# Estimates from a network trained on simulations for known or invented materials (not calculations)

[ML-r2SCAN meta-GGA] SiOS [P4/nmm]: hole mass = 1.56 m_e